Machine-learning estimates, not calculations

Q: What does estimated r²SCAN+rVV10 give for Hf2Te(100)/Bi2Se3(0001) (remark: this method failed a lab check: work of separation)?
A: The interfacial work of separation is 1.21 J m⁻².

Q: What does estimated r²SCAN+rVV10 give for Mg(0001) on HfSiO4(101) (zircon structure) (remark: this method failed a lab check: a work of adhesion's change between two substrates)?
A: The interfacial work of separation is 1.31 J m⁻².

Q: What does estimated r²SCAN+rVV10 give for Nb2C(01−12) with a Ga(010) overlayer (remark: this method has passed no lab check, and failed one on pairs that react)?
A: The interfacial work of separation is 3.3 J m⁻².

Task: estimate the estimated r²SCAN+rVV10 result for Ti5Si4(001)/Ti3InN(100).
Answer: interfacial work of separation 3.59 J m⁻²

Q: What does estimated r²SCAN+rVV10 give for Y5Si3(10-10)/Zr(0001)?
A: The interfacial work of separation is 3.02 J m⁻².

Q: What does estimated r²SCAN+rVV10 give for Rh2P(100)/HfMo2(111)?
A: The interfacial work of separation is 5.87 J m⁻².

Task: estimate the estimated r²SCAN+rVV10 result for I4/mcm Hf2Si(211) on R-3m RbSmSe2(10-14) (remark: this method failed a lab check: work of separation).
Answer: interfacial work of separation 1.33 J m⁻²

Task: estimate the estimated r²SCAN+rVV10 result for PbF2(111) with a Pt3Sn(111) overlayer (remark: this method failed a lab check: a work of adhesion's change between two substrates).
Answer: interfacial work of separation 0.73 J m⁻²

Task: estimate the estimated r²SCAN+rVV10 result for Y2C3(100)/Ge(100) (remark: this method failed a lab check: work of separation).
Answer: interfacial work of separation 2.11 J m⁻²

Q: What does estimated r²SCAN+rVV10 give for NiAl(110)/Mg3Sb2(0001) (remark: this method failed a lab check: work of separation)?
A: The interfacial work of separation is 1.33 J m⁻².

Task: estimate the estimated r²SCAN+rVV10 result for YRh2(111)/Ca3SnO(110) (remark: this method failed a lab check: work of separation).
Answer: interfacial work of separation 2.42 J m⁻²

Task: estimate the estimated r²SCAN+rVV10 result for MgCu2(100)/NbGa3(001).
Answer: interfacial work of separation 2.69 J m⁻²

Task: estimate the estimated r²SCAN+rVV10 result for I41/amd Mo2N(001) on Fm-3m Co(100).
Answer: interfacial work of separation 3.73 J m⁻²

Q: What does estimated r²SCAN+rVV10 give for TaN-terminated Ta2N(10−11) with a Co(0001) overlayer (remark: this method has passed no lab check, and failed one on pairs that react)?
A: The interfacial work of separation is 3.18 J m⁻².

Q: What does estimated r²SCAN+rVV10 give for Pm-3m HoTl(110) on Pm-3m VTc(110)?
A: The interfacial work of separation is 3.26 J m⁻².

Q: What does estimated r²SCAN+rVV10 give for VRh3(100)/NaMgF3(010) (remark: this method failed a lab check: work of separation)?
A: The interfacial work of separation is 0.95 J m⁻².

Task: estimate the estimated r²SCAN+rVV10 result for Sr-terminated SrHfO3(010) with a Ca(001) overlayer (remark: this method failed a lab check: a work of adhesion's change between two substrates).
Answer: interfacial work of separation 0.62 J m⁻²

Task: estimate the estimated r²SCAN+rVV10 result for HoRh(100)/trigonal La2O3(0001) (remark: this method failed a lab check: work of separation).
Answer: interfacial work of separation 1.59 J m⁻²

Q: What does estimated r²SCAN+rVV10 give for NiSi(011) with a La(111) overlayer (remark: this method has passed no lab check, and failed one on pairs that react)?
A: The interfacial work of separation is 3.13 J m⁻².

Q: What does estimated r²SCAN+rVV10 give for Pt2Si(101)/Ge2As2Te5(0001) (remark: this method failed a lab check: work of separation)?
A: The interfacial work of separation is 1.31 J m⁻².

Task: estimate the estimated r²SCAN+rVV10 result for Pd5B2(100)/ZnO(11-20) (remark: this method failed a lab check: work of separation).
Answer: interfacial work of separation 1.65 J m⁻²

Task: estimate the estimated r²SCAN+rVV10 result for CaS(100)/BaTe(100).
Answer: interfacial work of separation 0.39 J m⁻²

Task: estimate the estimated r²SCAN+rVV10 result for Hf2S(0001)/BeSe(110) (remark: this method failed a lab check: work of separation).
Answer: interfacial work of separation 2.02 J m⁻²

Q: What does estimated r²SCAN+rVV10 give for Fm-3m Au(100) on Cmcm InVO4(010) (remark: this method failed a lab check: work of separation)?
A: The interfacial work of separation is 0.68 J m⁻².